Estimates, from a fitted model

# ML-estimated highest optical phonon frequency [cm⁻¹]; ML-estimated total thermal conductivity [W/(m K)]; ML-estimated formation enthalpy per atom [eV/atom]
Nd(SH)$_3$ = 2286 1.42 -1.02
K2P3 = 516 1.91 -0.52
Pr$_2$Lu$_2$Rh$_6$O$_{15}$ = 659 4.20 -2.17
La$_2$CuN$_2$O$_2$ = 786 3.39 -2.03
Cd$_{0.89}$Mn$_{0.11}$Te = 182 1.79 -0.50
MnGa$_2$As$_2$ = 275 4.36 -0.40
Zn(NaO)$_2$ = 575 4.48 -1.64
BaGeP2 = 389 4.14 -0.72